Estimated by a model fitted to DFT

β-Si3N4 (space group P63/m), Sc substituting for Si immediately neighbouring Si occupying one N site | ML-predicted HSE06 (remark: shallow levels aren't counted) | position of the 0/-2 level above the VBM 3.87 eV
o-HfO2 (space group Pca21), complex of K replacing a Hf atom and a La atom occupying a Hf site | ML-estimated HSE06 (remark: shallow levels aren't counted) | transition level above valence band (0/-1) 1.14 eV
Hf0.5Zr0.5O2 in hafnia's polar orthorhombic form, with Hf and Zr in alternate (001) planes, Cr interstitial adjacent to substitutional La on the Hf site | estimated HSE06 (remark: shallow levels aren't counted) | ε(-2/-3) above the valence band maximum 5.32 eV
alpha-Al2O3 (space group R-3c), Si substituting for O as a nearest neighbour of the Na_Al substitutional defect | ML-HSE06 (remark: shallow levels aren't counted) | +5/+4 thermodynamic level (from VBM) 1.34 eV
bixbyite Y2O3, Cl substituting for O in the first coordination shell of the Y vacancy | ML-estimated HSE06 (remark: shallow levels aren't counted) | transition level for 0/-2 relative to the VBM 1.93 eV
fluorite CaF2, complex of a C atom occupying a Ca site and Mg at a Ca site | ML-estimated HSE06 (remark: shallow levels aren't counted) | ε(+4/+3) − E_V 0.05 eV
alpha-quartz SiO2, Se-on-O substitution immediately neighbouring the Cu-on-Si substitution | ML-predicted HSE06 (remark: shallow levels aren't counted) | +2/+1 charge-state transition energy above the VBM 1.26 eV
bixbyite In2O3, As on O's site next to Sc on In's site | ML-estimated HSE06 (remark: shallow levels aren't counted) | +1/0 thermodynamic level (from VBM) 2.14 eV
2H-MoS2 (space group P63/mmc), Cu_Mo-F_i complex | ML-predicted HSE06 (remark: shallow levels aren't counted) | 0/-1 charge-state transition energy above the VBM 0.13 eV
monoclinic ZrO2, H at an interstitial site with Fe on the Zr sublattice as its nearest neighbour | ML-estimated HSE06 (remark: shallow levels aren't counted) | (+1/0) level measured from the valence band maximum 1.05 eV
hexagonal La2O3, C on O's site next to Ga on O's site | estimated HSE06 (remark: shallow levels aren't counted) | energy of the 0/-1 transition above the valence band top 3.41 eV
InGaZnO4 (space group P2/m), nearest-neighbor pair of a manganese interstitial and aluminum substituting for zinc, an ordered alloy | surrogate HSE06 (remark: shallow levels aren't counted) | ε(+2/+1) − E_V 2.32 eV
wurtzite GaN (space group P63mc), P_N substitutional defect immediately neighbouring one Ni atom in an interstitial position | ML-HSE06 (remark: shallow levels aren't counted) | transition level above valence band (+2/+1) 0.92 eV
quartz-type GeO2, nickel on the germanium site next to silicon substituting for oxygen | ML-HSE06 (remark: shallow levels aren't counted) | transition level above valence band (0/-1) 4.03 eV
wurtzite AlN, single N vacancy as a nearest neighbour of As occupying one Al site | surrogate HSE06 (remark: shallow levels aren't counted) | thermodynamic charge transition level (-1/-2) from the valence band 4.75 eV
zinc-blende InP (space group F-43m), Ca on In's site next to Na on In's site | ML-HSE06 (remark: shallow levels aren't counted) | -2/-3 ionization level above the VBM 0.86 eV